Estimated by a model fitted to DFT

[ML-HSE06] beta-Ga2O3 (C2/m), Zr on Ga's site next to interstitial Be: binding energy (positive if they attract) (Fermi level at mid-gap) = -0.77 eV
[estimated HSE06] anatase (TiO2), substitutional As on the O site paired with a missing Ti atom (As_O–v_Ti): binding energy (positive if they attract) (between neutral defects) = 5.9 eV
[ML-predicted HSE06] zinc-blende GaP (F-43m), Te on P's site next to W on Ga's site: binding energy (positive if they attract) (between neutral defects) = 1.19 eV
[ML-estimated HSE06] zircon-type HfSiO4, substitutional Ge on the Hf site paired with substitutional S on the O site (Ge_Hf–S_O): binding energy (positive if they attract) (Ge_Hf(0) + S_O(+2) → Ge_Hf–S_O(+2)) = 1.51 eV